(100)-oriented Al5B3Bi6Dy10In3 surface [P-4m2] by ML-BEEF-vdW, on RPBE's structures => adsorption energy ΔE_H calculated with the BEEF-vdW functional -0.63 eV
(310)-oriented Ga2GeNbNi2 surface [P4/m] by ML-RPBE => RPBE ΔE_ads(*H) -0.37 eV
(110)-oriented CuPdSr2 surface [P4/mmm] by ML-BEEF-vdW, on RPBE's structures => adsorption energy ΔE_H calculated with the BEEF-vdW functional -0.37 eV
(0001)-oriented BHf4N4Sr surface [R-3m] by ML-RPBE => RPBE ΔE_ads(*N) 0.40 eV
ytterbium pyrogermanate (Yb2Ge2O7) [P41212], (001) facet by ML-RPBE => RPBE ΔE_ads(*N) 2.53 eV
(010)-oriented Bi3PTe2 surface [C2/c] by ML-RPBE => RPBE ΔE_ads(*H) 0.31 eV
(11-2)-oriented Ag2S3SiTeZn surface [Cm] by an ML model of the study of adsorption in HSE06+D4 (starting from r2SCAN's structures) => ΔE_S* (HSE06+D4) 0.01 eV
(101)-oriented InIrSr surface [P4/nmm] by ML-r2SCAN => NH3 adsorption energy (r2SCAN) -0.81 eV
(001)-oriented Co2NdZn surface [C2/m] by ML-RPBE => RPBE ΔE_ads(*H) -0.47 eV
(001)-oriented GeHf2Sn2 surface [P-4m2] by ML-RPBE => RPBE ΔE_ads(*H) 0.08 eV
(110)-oriented As3La2Rh4Zn surface [P-4m2] by an ML model of the study of adsorption in HSE06+D4 (starting from r2SCAN's structures) => ΔE_H* (HSE06+D4) -0.77 eV
(100)-oriented GeY7 surface [Pm-3] by an ML model of the study of adsorption in HSE06+D4 (starting from r2SCAN's structures) => ΔE_N* (HSE06+D4) -3.71 eV
(10-10)-oriented In3Sn surface [P63/mmc] by ML-RPBE => RPBE ΔE_ads(*H) 0.54 eV
(11-2)-oriented Al3HfSi surface [Cm] by ML-BEEF-vdW, on RPBE's structures => adsorption energy ΔE_O calculated with the BEEF-vdW functional -1.99 eV
(100)-oriented LiSb surface [P21/c] by an ML model of the study of adsorption in HSE06+D4 (starting from r2SCAN+rVV10's structures) => CO adsorption energy (HSE06+D4) -0.30 eV
(010)-oriented IrO6Sn2 surface [Cmmm] by ML-RPBE => RPBE ΔE_ads(*S) 0.85 eV
yttrium phosphide (YP) [Cmcm], (010) facet by an ML model of the study of adsorption in HSE06 (starting from r2SCAN's structures) => E_ads(H) from HSE06 0.23 eV
(103)-oriented AuCu3Fe2Pd15 surface [P4/mmm] by ML-RPBE => CO adsorption energy (RPBE) -1.45 eV
Ra2AmSbO6 [R-3m], (0001) surface by ML-RPBE => RPBE ΔE_ads(*N) 2.10 eV
(001)-oriented PuTa2Zr3 surface [P4/mmm] by ML-RPBE => RPBE ΔE_ads(*N) -2.67 eV
(100)-oriented FeGeNiRu surface [F-43m] by ML-r2SCAN => CH3 adsorption energy (r2SCAN) 0.34 eV
(110)-oriented Cr3Rh surface [Fm-3m] by an ML model of the study of adsorption in HSE06+D4 (starting from r2SCAN's structures) => ΔE_O* (HSE06+D4) -1.73 eV
(001)-oriented Au2C2Mo3Ta surface [Amm2] by ML-RPBE => RPBE ΔE_ads(*H) 0.11 eV
(010)-oriented GaHfSi surface [Cmcm] by ML-RPBE => RPBE ΔE_ads(*N) -0.33 eV